Re: ML-estimated modulus of rigidity of Nd$_{2}$Ga$_{8}$Cu
It's 38.5 gigapascals.